Estimates for ideal, clean interfaces

ML-predicted r2SCAN+rVV10 run on Cd (0001)/Li2ZrF6 (20-21) stack (remark: this method failed a lab check: work of separation) finished: work of separation per unit area = 0.2 J m⁻²
ML-predicted r2SCAN+rVV10 run on ScNi2 (111)/RbNdO2 (0001) stack (remark: this method failed a lab check: work of separation) finished: work of separation per unit area = 0.6 J m⁻²
ML-predicted r2SCAN+rVV10 run on trigonal SiO2 (10-10)/SrMg2Bi2 (0001) stack finished: work of separation per unit area = 2.1 J m⁻²
ML-predicted r2SCAN+rVV10 run on Fm-3m Au(100) on Fm-3m ThO2(111) (remark: this method failed a lab check: work of separation) finished: work of separation per unit area = 0.8 J m⁻²
ML-predicted r2SCAN+rVV10 run on NaI (100)/SrNiF6 (11-20) stack finished: work of separation per unit area = 0.7 J m⁻²
ML-predicted r2SCAN+rVV10 run on Cu3Au (111)/VIr3 (100) stack finished: work of separation per unit area = 4.2 J m⁻²
ML-predicted r2SCAN+rVV10 run on Cu (111)/TiH2 (101) stack finished: work of separation per unit area = 2.3 J m⁻²
ML-predicted r2SCAN+rVV10 run on HfMo2 (110)/bcc W (100) stack finished: work of separation per unit area = 5.8 J m⁻²